Surrogate-model predictions for real and hypothetical materials (not first-principles results):

monoclinic Mn2MoO4(TeO3) (space group P21), at a temperature of 300 K by ML-r2SCAN -> median group velocity vg of the heat carriers 2.13 km s⁻¹
rhombohedral Bi2Te2Se (space group R3m) by ML-r2SCAN+rVV10 and r2SCAN -> highest polar LO phonon frequency 161 cm^-1
triclinic Co3GdFe4O12 (space group P-1) by ML-r2SCAN -> Weiss temperature -738 K
tetragonal AlMgTe (space group P4/nmm) by ML-r2SCAN -> worst-axis ρ0λ 121 ×10⁻¹⁶ Ω m²
hexagonal RbY2InS4 (space group P-6m2) by ML-HSE06 -> estimated lowest direct energy gap with spin–orbit effects 3.06 eV
a-Si–Ta–Al–O (18.8 at.% Si, 10.8 at.% Ta, 2.2 at.% Al and 68.1 at.% O) by ML-r2SCAN with HSE06's shift (remark: a learned potential made the glass; this method failed a lab check) -> refractive index n at λ = 633 nm 1.674
Na2BeTiO4 (space group Pca21), neutral O vacancy by ML-HSE06 -> total magnetic moment change ΔM upon vacancy formation 0.001 Bohr magnetons
tetragonal UIr4As4 (space group P42/nmc) by ML-r2SCAN -> total magnetic moment per atom 0.000 μB per atom
YPtAgIn2 (space group P4/nmm) by ML-r2SCAN -> cohesive energy 4.07 eV/atom
triclinic C8H12BClP4Se2Zn (space group P-1) by ML-r2SCAN+rVV10 shifted to the HSE06 gap -> optical anisotropy Δn in the long-wavelength limit 0.169
triclinic Ca16MnV15O48 (space group P-1) by ML-r2SCAN+U shifted to the HSE06 gap -> n at 589 nm 2.73
Pr2O2Te(103) grown on TiO2(100) [P42/mnm] by ML-r2SCAN+rVV10 -> shortest nearest-neighbor distance across the interface 2.02 Å